Estimates, from a fitted model

Table. ML-estimated total thermal conductivity [W m⁻¹ K⁻¹].
ScIr10Mo2 = 38.9
Nb0.04Ta0.96S3 = 2.80
CaSn2W5O20 = 2.35
MgMn3O7 = 5.6
Ca4.98Tb0.02P3O12F = 2.02
La0.02Sr1.98Nb2O7 = 1.32
Ca1.004Mg0.982Bi0.0022Fe0.0088Mn0.003C2O6 = 5.7
Zn0.24Fe0.76S = 4.45
HNdO12P4 = 2.05
MgSiSb2 = 10.3
LiCl0.9Br0.1 = 2.04
GaAs0.81Sb0.19 = 11.5
Gd4Sn3O12 = 3.01
P2_1/c AgAs2 = 2.52